Crystal; Functional; Remark; Electron barrier [eV]
monolayer PdSe2 on TaS2; ML-r2SCAN+rVV10 with HSE06 band edges; this method failed a lab check; 1.82